Estimated by a model fitted to DFT

Calculations on Ga on Si's site next to Sn on Si's site in α-quartz SiO2 (space group P3221) with ML-predicted HSE06 hybrid DFT yield a pair binding energy (energy released on pairing) for neutral defects of 0.15 eV.

With ML-predicted HSE06 hybrid DFT, we obtain for the V_N–Clᵢ pair in N₂OSi₂ (space group Cmc2₁) a pair binding energy (energy released on pairing) for (V_N-Clᵢ) (q = -1) from V_N (q = 0) + Clᵢ (q = -1) of 2.21 eV.